amorphous Sb52La48 oxynitride with 5% N by ML-r²SCAN (remark: a learned potential made the glass) -> ΔE_form -2.53 eV/atom
AuC29N40 (P1, No. 1) by ML-HSEsol -> predicted band gap E_g 1.57 eV